# Approximate values from a learned model

Q: What does ML-r2SCAN with HSE06 band edges give for a Zn-on-Al substitution in Al5C3N (P6_3/mmc) (in the growth that favours it most) (remark: further charges may be stable)?
A: The formation energy with Fermi level at valence band top (charge -1) is 2.23 eV.

Task: estimate the ML-r2SCAN with HSE06 band edges result for a F-on-Se substitution in iron diselenide (Pnnm) (in the growth that favours it most) (remark: further charges may be stable).
Answer: formation energy with Fermi level at valence band top (charge -1) 3.36 eV

Q: What does ML-r2SCAN with HSE06 band edges give for Se vacancy in CdBeSe2 (I-42d) (in the growth that favours it most) (remark: further charges may be stable)?
A: The formation energy with Fermi level at valence band top (charge -1) is 4.50 eV.

Q: What does ML-r2SCAN with HSE06 band edges give for an O interstitial in bismuth arsenate (Pnc2) (in the growth that favours it most) (remark: further charges may be stable)?
A: The formation energy with Fermi level at valence band top (charge -1) is 5.20 eV.

Q: What does ML-r2SCAN with HSE06 band edges give for a F-on-O substitution in yttrium oxide (C2/m) (in the growth that favours it most) (remark: further charges may be stable)?
A: The formation energy with Fermi level at valence band top (charge -1) is 6.50 eV.

Task: estimate the ML-r2SCAN with HSE06 band edges result for an As vacancy in TiTa2Fe2CoAs3 (Imm2) (in the growth that favours it most) (remark: further charges may be stable).
Answer: formation energy with Fermi level at valence band top (charge -1) 5.35 eV

Task: estimate the ML-r2SCAN with HSE06 band edges result for a Zn vacancy in Ba3Cu2Zn2As4 (P-4m2) (in the growth that favours it most) (remark: further charges may be stable).
Answer: formation energy with Fermi level at valence band top (charge -1) 0.49 eV

Task: estimate the ML-r2SCAN+rVV10 with HSE06 band edges result for a F-on-Se substitution in Cu2CdGeTe2Se2 (C2) (in the growth that favours it most) (remark: further charges may be stable).
Answer: formation energy with Fermi level at valence band top (charge -1) 2.05 eV

Task: estimate the ML-r2SCAN+rVV10 with HSE06 band edges result for a Li-on-Sr substitution in SrMg2Bi2 (P-3m1) (in the growth that favours it most) (remark: further charges may be stable).
Answer: formation energy with Fermi level at valence band top (charge -1) 0.77 eV

Q: What does ML-r2SCAN+rVV10 with HSE06 band edges give for Na on the U site in Na2Cr2US6 (C2/m) (in the growth that favours it most) (remark: further charges may be stable)?
A: The formation energy with Fermi level at valence band top (charge -1) is 2.31 eV.

Q: What does ML-r2SCAN with HSE06 band edges give for the H interstitial in YCuTeSe (P2_1/c) (in the growth that favours it most) (remark: further charges may be stable)?
A: The formation energy with Fermi level at valence band top (charge -1) is 2.23 eV.

Q: What does ML-r2SCAN with HSE06 band edges give for interstitial O in Ni2SnO4 (Imma) (in the growth that favours it most) (remark: further charges may be stable)?
A: The formation energy with Fermi level at valence band top (charge -1) is 5.56 eV.

Task: estimate the ML-r2SCAN with HSE06 band edges result for Cd on the S site in Cd3MgS4 (I-42m) (in the growth that favours it most) (remark: further charges may be stable).
Answer: formation energy with Fermi level at valence band top (charge -1) 5.87 eV

Task: estimate the ML-r2SCAN with HSE06 band edges result for an O-on-P substitution in PtSi3P2 (P1) (in the growth that favours it most) (remark: further charges may be stable).
Answer: formation energy with Fermi level at valence band top (charge -1) 3.37 eV

Task: estimate the ML-r2SCAN with HSE06 band edges result for interstitial H in InGa7As8 (F-43m) (in the growth that favours it most) (remark: further charges may be stable).
Answer: formation energy with Fermi level at valence band top (charge -1) 3.03 eV

Task: estimate the ML-r2SCAN with HSE06 band edges result for a Ga-on-O substitution in MgZn7O8 (Cm) (in the growth that favours it most) (remark: further charges may be stable).
Answer: formation energy with Fermi level at valence band top (charge -1) 6.78 eV

Q: What does ML-r2SCAN with HSE06 band edges give for interstitial H in SrZn2P2 (P-3m1) (in the growth that favours it most) (remark: further charges may be stable)?
A: The formation energy with Fermi level at valence band top (charge -1) is 2.51 eV.

Q: What does ML-r2SCAN with HSE06 band edges give for C on O's site in CaP2O6 (C2/c) (in the growth that favours it most) (remark: further charges may be stable)?
A: The formation energy with Fermi level at valence band top (charge -1) is 7.80 eV.

Task: estimate the ML-r2SCAN+rVV10 with HSE06 band edges result for Si on Al's site in AlSb (P63mc) (in the growth that favours it most) (remark: further charges may be stable).
Answer: formation energy with Fermi level at valence band top (charge -1) 2.84 eV

Q: What does ML-r2SCAN with HSE06 band edges give for Mg on Y's site in Y2BeS4 (Pnma) (in the growth that favours it most) (remark: further charges may be stable)?
A: The formation energy with Fermi level at valence band top (charge -1) is 1.93 eV.

Q: What does ML-r2SCAN with HSE06 band edges give for the H interstitial in Sr2Th3O8 (C2/m) (in the growth that favours it most) (remark: further charges may be stable)?
A: The formation energy with Fermi level at valence band top (charge -1) is 5.02 eV.

Task: estimate the ML-r2SCAN with HSE06 band edges result for Cl on O's site in Cd2(SO4)(OH)2 (C2/c) (in the growth that favours it most) (remark: further charges may be stable).
Answer: formation energy with Fermi level at valence band top (charge -1) 6.39 eV

Task: estimate the ML-r2SCAN with HSE06 band edges result for Cl on O's site in BaAl2O4 (P63) (in the growth that favours it most) (remark: further charges may be stable).
Answer: formation energy with Fermi level at valence band top (charge -1) 8.06 eV

Task: estimate the ML-r2SCAN+rVV10 with HSE06 band edges result for a F-on-Se substitution in AgGaP2Se6 (P-31c) (in the growth that favours it most) (remark: further charges may be stable).
Answer: formation energy with Fermi level at valence band top (charge -1) 1.86 eV

Q: What does ML-r2SCAN with HSE06 band edges give for interstitial H in Li4SrP2 (R-3m) (in the growth that favours it most) (remark: further charges may be stable)?
A: The formation energy with Fermi level at valence band top (charge -1) is 2.21 eV.

Q: What does ML-r2SCAN+rVV10 with HSE06 band edges give for Hg on the In site in HgIn4As4S (R3m) (in the growth that favours it most) (remark: further charges may be stable)?
A: The formation energy with Fermi level at valence band top (charge -1) is 1.02 eV.

Task: estimate the ML-r2SCAN with HSE06 band edges result for a Hf-on-Y substitution in Y3ScO6 (Ia-3) (in the growth that favours it most) (remark: further charges may be stable).
Answer: formation energy with Fermi level at valence band top (charge -1) 5.65 eV

Q: What does ML-r2SCAN with HSE06 band edges give for N on the Ge site in LiGe2N3 (Cmc2_1) (in the growth that favours it most) (remark: further charges may be stable)?
A: The formation energy with Fermi level at valence band top (charge -1) is 10.29 eV.

Q: What does ML-r2SCAN with HSE06 band edges give for a Be vacancy in YMn8Be2AgSe12 (P2_1/c) (in the growth that favours it most) (remark: further charges may be stable)?
A: The formation energy with Fermi level at valence band top (charge -1) is 1.56 eV.

Q: What does ML-r2SCAN+rVV10 with HSE06 band edges give for a Te vacancy in MnGeTe2 (Pmn2_1) (in the growth that favours it most) (remark: further charges may be stable)?
A: The formation energy with Fermi level at valence band top (charge -1) is 2.54 eV.

Task: estimate the ML-r2SCAN+rVV10 with HSE06 band edges result for a N-on-P substitution in NaZn4AsP2 (R-3m) (in the growth that favours it most) (remark: further charges may be stable).
Answer: formation energy with Fermi level at valence band top (charge -1) 2.77 eV

Q: What does ML-r2SCAN with HSE06 band edges give for interstitial O in Ca5Ta4O15 (P-3m1) (in the growth that favours it most) (remark: further charges may be stable)?
A: The formation energy with Fermi level at valence band top (charge -1) is 5.05 eV.